Within ML-r²SCAN, Ag1 Cs1 Sn3 [I4mm, No. 107] is found to have an elastic constant (C44) of 19.9 GPa. Within ML-r²SCAN+rVV10, Nb(110) on MoN-ended MoN(11−20) (δ-MoN structure) (remark: this method failed a lab check) is found to have a contact angle of 34 degrees. ordered Er2Te1.5S1.5 [R3m, No. 160] was studied in ML-r²SCAN+rVV10 and r²SCAN, where its largest shear thickness coupling k2 equals 1.2 %. C16 Fe3 Mn3 Ni6 Sc2 [P3m1, No. 156] was studied in ML-r²SCAN, where its reflectance (650 nm) equals 47.3 %.